According to ML-r²SCAN+U and HSE06, Rb$_2$PuF$_6$ in Cmcm, no. 63 has a position of the strongest infrared absorption band of 402 cm-1.
At the ML-r2SCAN level, LiB$_6$C in Amm2, no. 38 shows a position of the strongest infrared absorption band of 974 cm-1.
According to ML-r²SCAN+U and HSE06, BaNi(SeO$_4$)$_2$ in C2/m, no. 12 has a position of the strongest infrared absorption band of 819 cm-1.
According to ML-r²SCAN+U and HSE06, Ge2YFeO6 in C2/m has a position of the strongest infrared absorption band of 640 cm-1.
According to ML-r²SCAN+rVV10 and r²SCAN, K$_2$Na$_4$Se$_2$O in P-1, no. 2 has a position of the strongest infrared absorption band of 330 cm-1.
At the ML-r²SCAN and HSE06 level, NpPO$_4$ in P2$_1$/c, no. 14 shows a position of the strongest infrared absorption band of 1038 cm-1.
According to ML-r2SCAN, KDy(CS3)2 in P41212 has a position of the strongest infrared absorption band of 1215 cm-1.
At the ML-r2SCAN level, Ti$_2$Pd$_2$InSb in I-42d, no. 122 shows a position of the strongest infrared absorption band of 221 cm-1.
At the ML-r²SCAN and HSE06 level, KO$_3$ in Imm2, no. 44 shows a position of the strongest infrared absorption band of 892 cm-1.
According to ML-r²SCAN+rVV10 and r²SCAN, SrTh(PO$_4$)$_2$ in C2, no. 5 has a position of the strongest infrared absorption band of 988 cm-1.
According to ML-r2SCAN, BaZn$_2$O$_3$ in P2$_1$/c, no. 14 has a position of the strongest infrared absorption band of 326 cm-1.
At the ML-r2SCAN level, LiY$_3$Ag$_2$O$_6$ in P-1, no. 2 shows a position of the strongest infrared absorption band of 298 cm-1.